Machine-learning estimates, not calculations

α-Al2O3, complex of Mg substituting for Al and a Na atom occupying an Al site; ML-predicted HSE06; energy released by the reaction Mg_Al(-1) + Na_Al(-1) → Mg_Al–Na_Al(-2): -0.05 eV
monoclinic HfO2, Ti-on-Hf substitution directly beside W on the Hf sublattice; estimated HSE06; binding energy (attraction positive) for Ti_Hf(0) + W_Hf(0) → Ti_Hf–W_Hf(0): 0.12 eV
wurtzite GaN, interstitial C next to interstitial O; ML-predicted HSE06; binding energy for all-neutral constituents: 1.92 eV
3C-SiC, Mg on Si's site next to Mn on Si's site; estimated HSE06; binding energy in the neutral charge state: 1.46 eV
silicon, Re on Si's site next to Sb on Si's site; ML-predicted HSE06; binding energy associated with Re_Si(0) + Sb_Si(+1) + e⁻ → Re_Si–Sb_Si(0): 0.45 eV
β-Ga2O3, nearest-neighbor pair of silicon at a gallium site and niobium in place of one gallium atom; surrogate HSE06; reaction energy gain for Nb_Ga(0) + Si_Ga(+1) → Nb_Ga–Si_Ga(+1): 0.01 eV
monoclinic ZrO2, Ga on Zr's site next to Sn on Zr's site; ML-predicted HSE06; fixed-charge binding energy for Ga_Zr(-1) + Sn_Zr(-2) → Ga_Zr–Sn_Zr(-3): 0.04 eV
α-quartz SiO2 (P3221), I atom occupying an O site beside Cd on the Si site; ML-predicted HSE06; binding energy for E_F pinned at the valence band's top: 4.43 eV